# Values estimated by a neural network for known or invented materials (not first-principles results)

At the ML-r2SCAN level, Ba2MgSi2WO10 [P-31c, trigonal] (absolute temperature 300 K) shows an isotopically pure κ_ph of 2.46 W/(m K).